Estimates for ideal, clean interfaces

SrSn(001)/BiNbO₄(100) stack; surrogate r2SCAN+rVV10 (remark: this method failed a lab check: work of separation); work of interfacial separation 1.37 J m⁻²
ThRh₃(100)/ZrAl₃(001) stack; surrogate r2SCAN+rVV10; work of interfacial separation 6.7 J m⁻²
Pd₄Se(100)/CuAl(001) stack; surrogate r2SCAN+rVV10; work of interfacial separation 4.2 J m⁻²
Rh₂P(100)/YNi₂(100) stack; surrogate r2SCAN+rVV10; work of interfacial separation 3.94 J m⁻²
Mo₃Si(100)/RuGa₂(111) stack; surrogate r2SCAN+rVV10 (remark: this method failed a lab check: work of separation); work of interfacial separation 3.56 J m⁻²
Ba₅Sb₄(100)/MgO(100) stack; surrogate r2SCAN+rVV10; work of interfacial separation 0.43 J m⁻²
Cu₃Sn(021)/CsO(010) stack; surrogate r2SCAN+rVV10 (remark: this method failed a lab check: work of separation); work of interfacial separation 0.72 J m⁻²
Ce(111) deposited on Ta₃N₅(110); surrogate r2SCAN+rVV10 (remark: this method failed its lab check); work of separation (WoS) 2.87 J m⁻²